Rough figures, taken from calculations and perturbed at random.

The predicted segregation energy (from the interior of Si0.5Ge0.5) for Se substituting for Ge or Si at the Si₀.₅Ge₀.₅/Si(001) heterointerface (1.69×10¹⁴ per cm²) (remark: the alloy is an ordered stand-in), using approximate DFT (r2SCAN), is 0.01 eV.
The approximate hybrid DFT (HSE06) prediction for the segregation energy (from the interior of Al0.25Ga0.75N) of Cl_i at the Al₀.₂₅Ga₀.₇₅N/GaN(0001) heterointerface (2.85×10¹⁴ per cm²) (remark: a nearly equal site gives another shift) is about -0.04 eV.
If approximate DFT (r2SCAN) is used for Mn in place of Al, Ga or In at the interface of In0.5Al0.5P on In0.5Ga0.5P(001) (1.55×10¹⁴ per cm²), the resulting segregation energy (from the interior of In0.5Ga0.5P) is about -0.02 eV.
The segregation energy (from the interior of GaAs) that approximate DFT (r2SCAN) assigns to substitutional B on the Ga or In site at the In₀.₂₅Ga₀.₇₅As/GaAs(001) heterointerface (0.78×10¹⁴ per cm²) is -0.09 eV.
In the approximate hybrid DFT (HSE06) description of F_i at the In₀.₅Al₀.₅As/InP(001) heterointerface (1.43×10¹⁴ per cm²), the segregation energy (from the interior of In0.5Al0.5As) is about 0.0 eV.
We report the approximate DFT (r2SCAN) segregation energy (from the interior of AlAs) for substitutional B on the Al or Ga site at the AlAs/GaAs(001) heterointerface (0.78×10¹⁴ per cm²) as -0.25 eV.
When Be substituting for Ge or Si at the Ge/Si(110) heterointerface (1.59×10¹⁴ per cm²) is treated with approximate DFT (r2SCAN), the segregation energy (from the interior of Si) is about -1.13 eV.
Method: approximate hybrid DFT (HSE06); property: segregation energy (from the interior of Ge); structure: the Li interstitial at the interface between Ge and the Si(110) substrate (1.59×10¹⁴ per cm²); value: 0.00 eV.
The approximate hybrid DFT (HSE06) number for the segregation energy (from the interior of Si0.5Ge0.5) of Mg in place of Ge or Si at the interface of Si0.5Ge0.5 on Si(111) (1.95×10¹⁴ per cm²) (remark: the alloy is an ordered stand-in) is about 0.0 eV.
For reference, the approximate DFT (r2SCAN) segregation energy (from the interior of In0.5Ga0.5P) for Sn in place of Al, Ga or In at the interface of In0.5Al0.5P on In0.5Ga0.5P(001) (1.55×10¹⁴ per cm²) is 0.0 eV.
Q: What is the approximate hybrid DFT (HSE06) segregation energy (from the interior of Si) for As substituting for Ge or Si at the Si₀.₅Ge₀.₅/Si(111) heterointerface (1.95×10¹⁴ per cm²) (remark: the alloy is an ordered stand-in)? A: 0.01 eV.
